Estimated by a model fitted to DFT

Interstitial Cu next to interstitial H in monoclinic HfO2 in P21/c was studied in estimated HSE06, where its complex binding energy, Cu_i(-1) + H_i(-1) → Cu_i–H_i(-2) equals 0.15 eV. The first-neighbour pair formed by Sc on the Si sublattice and the Li interstitial in 4H-SiC was studied in estimated HSE06 (remark: shallow levels aren't counted), where its energy of the +1/0 transition above the valence band top equals 0.12 eV. Be on Al's site next to Zn on Al's site in alpha-Al2O3 in R-3c was studied in ML-HSE06, where its binding energy of the 0 complex equals 0.56 eV.